Sample: Cr4Ga2Bi2H14O5. Known ML-estimated mean atomic volume: 11.6 Å³.

Per our discussion, Ru3As2O9 has an ML-estimated mean atomic volume of 11.08 Å³.